Approximate values from a learned model for real and hypothetical materials (not calculations):

Rb₂LiTl₆Ag₃Te₆ (space group I4̄2d, No. 122) / ML-r2SCAN+rVV10 shifted to the HSE06 gap / direct absorption onset at α = 10 μm⁻¹ 1.9 eV
In₂CuGe₂Si (space group Fmmm, No. 69) / ML-DFT-r2SCAN / Poisson ratio (ν) 0.35
Nb₂Co₂InSb (space group Fdd2, No. 43) / ML-DFT-r2SCAN / cohesive energy with SOC 4.6 eV per atom
BaNiZn₉ (space group P6₃/mmc, No. 194) / ML-DFT-r2SCAN / max. plasma freq. 4.5 eV
MgNbIrCu (space group F4̄3m, No. 216) / ML-DFT-r2SCAN / absorption cross section per unit volume of a small sphere in water from 700 to 1350 nm 3.8 μm²/μm³
LiInSiSe₄ (space group Pnma, No. 62) / ML-DFT-r2SCAN / clamped-ion polarisability 26 Å³ per formula unit
Y₂ZnGeSi (space group C2/m, No. 12) / ML-DFT-r2SCAN / single-crystal elastic constant C66 62 GPa
RbTl₃Pt₂Se₄ (space group P1, No. 1), evaluated at temperature T = 300 K / ML-r2SCAN+rVV10 / median phonon lifetime (heat-carrying modes) 6 ps
Al30Cu35Pd2Rh3 (space group P3m1) / ML-DFT-r2SCAN / imaginary part of the dielectric function at 633 nm 20
Cs5SnGeTe4S4 (space group Pba2) / ML-DFT-r2SCAN / single-crystal elastic constant C44 8 GPa
ZrCo₄Fe₂Ga (space group P4/mmm, No. 123) / ML-DFT-r2SCAN / single-crystal elastic constant C12 85 GPa
Zr₃Mn₂SiP₄ (space group Pnma, No. 62) / ML-DFT-r2SCAN / ω_p,min 1.5 eV
amorphous (SnO₂)₀.₉₄₄(WO₃)₀.₀₄₁(In₂O₃)₀.₀₁₅ / ML-r2SCAN+rVV10 (remark: a learned potential made the glass) / average nearest-neighbor bond length 2.06 Å
Fm-3m LuS(100) on P63/mmc AuSn(10-11) / ML-r2SCAN+rVV10 / contact potential difference V_CPD -2.2 eV
CuMg₁₄NiO₁₆ (space group P4/mmm, No. 123) / ML-DFT-HSE06 / refractive index n 1.8
AuBiSe (space group C2/c, No. 15) / ML-r2SCAN+rVV10 (remark: probably metallic, and in good metals electrons carry most of the heat) / lower limit of lattice thermal conductivity 0.34 W/(m·K)
RbHfCoH6 (space group F-43m) / ML-r2SCAN shifted to the HSE06 gap / refractive index at 589 nm 2.7
amorphous (SiO₂)₀.₉₀₁(Nb₂O₅)₀.₀₆₆(Al₂O₃)₀.₀₃₃ / ML-r2SCAN+rVV10 (remark: a learned potential made the glass) / average cation coordination 4.1
Pt₅Ga (space group R32, No. 155) / ML-DFT-r2SCAN / ρ_0λ along the best axis 9 ×10⁻¹⁶ Ω m²
MgCoIn₂ (space group Fm3̄m, No. 225) / ML-DFT-r2SCAN / specific heat at constant volume at 298 K 0.31 J/g·K
BaMgIrZn2 (space group Imm2) / ML-DFT-r2SCAN / interband contribution to ε_2 at 1.5 eV 20
Nb5Ru6Zn (space group R-3m) / ML-DFT-r2SCAN / absorption cross section per unit volume of a small sphere in water from 400 to 700 nm 6.8 μm²/μm³
La₆IrS₁₂ (space group R3̄, No. 148) / ML-DFT-r2SCAN / conduction-band density-of-states effective mass 6 m_0
Sb₂MoO₈ (space group C2/m, No. 12) / ML-r2SCANh / cell volume per atom 12 A^3/atom